Output of a DFT surrogate for materials that may not exist.

glassy aluminum yttrium titanium oxynitride (Al<sub>0.61</sub>Y<sub>0.23</sub>Ti<sub>0.16</sub>O<sub>1.149</sub>N<sub>0.287</sub>) was studied in ML-r2SCAN+rVV10 (remark: a learned potential made the glass), where its density equals 3.83 g/cm³.
amorphous Sn44In29Zr19Ga8 oxide was studied in ML-r2SCAN+rVV10 (remark: a learned potential made the glass), where its density equals 6.35 g/cm³.
Within ML-r2SCAN+rVV10, glassy Te<sub>0.66</sub>As<sub>0.17</sub>In<sub>0.17</sub> (remark: a learned potential made the glass) is found to have a density of 5.61 g/cm³.
Within ML-r2SCAN+rVV10, glassy Al<sub>0.62</sub>Hf<sub>0.27</sub>Ti<sub>0.11</sub>O<sub>1.69</sub> (remark: a learned potential made the glass) is found to have a density of 5.37 g/cm³.
Within ML-r2SCAN+rVV10, glassy Ba<sub>0.38</sub>Sc<sub>0.37</sub>Si<sub>0.25</sub>O<sub>1.44</sub> (remark: a learned potential made the glass) is found to have a density of 4.26 g/cm³.
glassy S-Si (30 at.% Si, balance S) was studied in ML-r2SCAN+rVV10 (remark: a learned potential made the glass), where its density equals 2.05 g/cm³.
amorphous W60Cu23Al17 was studied in ML-DFT-r2SCAN (remark: a learned potential made the glass), where its density equals 14.45 g/cm³.
glassy Zr<sub>0.46</sub>Se<sub>0.3</sub>Sb<sub>0.24</sub> was studied in ML-r2SCAN+rVV10 (remark: a learned potential made the glass), where its density equals 6.16 g/cm³.